Estimates, from a fitted model

For each compound: ML-estimated volume per atom [Å^3]; ML-estimated shear modulus [GPa]; ML-estimated highest phonon frequency [cm⁻¹]
ordered Rb$_{0.5}$Li$_{0.5}$I is 38 6.6 204
H$_3$HgN$_3$SBr$_2$C$_2$ is 16.7 6.1 3225
Er$_3$Co$_{29}$Si$_4$Ge$_{10}$ is 12.7 80 400
Ba$_3$Sc$_2$Si$_3$O$_{12}$ is 13.6 60 977
H10B3C2IO7 is 10.7 9.7 3605
ytterbium cobalt chloride Yb$_2$Co$_{15}$Cl$_9$ is 16.0 32.7 366
CuN$_4$S$_4$Br$_2$ is 21 7.2 1311
potassium cerium vanadium oxide KCeV$_4$O$_{12}$ is 14.9 25.2 1001